Estimated by a model fitted to DFT

{"formula": "Th(100)/Ru(0001) interface", "xc": "surrogate r2SCAN+rVV10", "interface separation energy [J m-2]": 4.04}
{"formula": "Fm-3m LaMg3(110) on I-4 ZnGa2Se4(100)", "xc": "surrogate r2SCAN+rVV10", "remark": "this method failed a lab check: work of separation", "interface separation energy [J m-2]": 1.37}
{"formula": "Ta2Se(001)/Bi12SiO20(100) interface", "xc": "surrogate r2SCAN+rVV10", "remark": "this method failed a lab check: work of separation", "interface separation energy [J m-2]": 0.42}
{"formula": "Fm-3m Cu(100) on R-3 CaSnF6(01-12)", "xc": "surrogate r2SCAN+rVV10", "remark": "this method failed a lab check: work of separation", "interface separation energy [J m-2]": 0.56}
{"formula": "Zr2Se(010)/V(110) interface", "xc": "surrogate r2SCAN+rVV10", "interface separation energy [J m-2]": 3.48}
{"formula": "LaPt2(111)/BaMg2Sb2(0001) interface", "xc": "surrogate r2SCAN+rVV10", "remark": "this method failed a lab check: work of separation", "interface separation energy [J m-2]": 1.61}
{"formula": "Fm-3m Co2MnSi(110) on Fd-3m HfMo2(110)", "xc": "surrogate r2SCAN+rVV10", "interface separation energy [J m-2]": 4.26}
{"formula": "K-terminated KMgF3(001) covered by Na(110)", "xc": "surrogate r2SCAN+rVV10", "remark": "this method failed a lab check: a work of adhesion's change between two substrates", "work of interfacial separation per unit area [J m-2]": 0.2}